Within ML-r2SCAN+rVV10, Pmmn Cu3Sn(100) on P2/c GdTaO4(001) (remark: this method failed a lab check) is found to have a separation work of 0.7 J m-2.

Within ML-r2SCAN, Y4NpMnInO12 (space group P2, no. 3) is found to have a shear modulus μ of 63 GPa.

Within ML-r2SCAN, Mn2Al (space group Cmcm) is found to have a shear modulus μ of 63 GPa.

CdSeO3 (cadmium selenite) (space group R-3c, no. 167) was studied in ML-rev-vdW-DF2, where its enthalpy of formation equals -1.0 eV atom⁻¹.

LaGa2 on AlGaSb2(001) was studied in ML-r2SCAN, where its interface energy E_int equals 0.2 J m-2.

Within ML-r2SCAN, LiBa2TcO6 (space group Fm-3m) (at 300 K) is found to have a lattice thermal conductivity κl in the absence of isotopic disorder of 2.9 W/mK.

Within ML-r2SCAN, K3Na3Tm2Si2Ge4 (space group I41/a, no. 88) is found to have a shear modulus μ of 18 GPa.

Within ML-HSE06, beta-K2SO4-type rubidium zinc bromide(210) (from the bulk band edges) is found to have a valence band maximum below the vacuum level of 7.2 eV.